Machine-learning estimates, not calculations

* Immm RbO(001) on Pnnm OsAs2(101): ML-predicted r²SCAN+rVV10 work of separation 0.46 J/m²